It is well established that the ML-estimated high-frequency dielectric constant of Ag2Be0.3Ca0.7GeO4 is 4.46.